Throughout this document, values are a machine-learned model's estimates of what the named functional would produce, not calculations or measurements. Some random noise has been added.

The binding energy (drop in energy from two distant neutral defects to one neutral pair) that estimated HSE06 assigns to an extra Na atom between lattice sites adjacent to one Ge atom in place of a host Be atom in wurtzite BeO is -0.04 eV.
For Al at an interstitial site immediately neighbouring P occupying one O site in Si2N2O, estimated HSE06 gives the binding energy (neutral pair relative to its separate neutral parts, positive if bound) as about 4.5 eV.
Q: What is the estimated HSE06 defect-pair binding energy for a pair of adjacent defects in CaF2 (Fm-3m) comprising Ga on the Ca sublattice and the Te-on-F substitution (remark: all defects neutral)? A: 6.02 eV.
The estimated HSE06 prediction for the pair stabilization energy (energy saved by combining two neutral defects into a neutral complex) of a pair of adjacent defects in monolayer WSe2 comprising a single B adatom and Be on the W sublattice is about 2.91 eV.
When interstitial Co next to Sb occupying one N site in bulk hexagonal BN is treated with estimated HSE06, the neutral-pair binding energy (positive when the pair is more stable than its separate neutral parts) is 1.7 eV.
